Estimates for ideal, clean interfaces

P6/mmm AlB2(0001) on I41/a CaWO4(001) / surrogate r2SCAN+rVV10 (remark: this method failed a lab check: work of separation) / interface separation energy: 0.99 J/m²
Fm3̄m Pt(110)/Fm3̄m PtIn₂(111) / surrogate r2SCAN+rVV10 / interface separation energy: 3.39 J/m²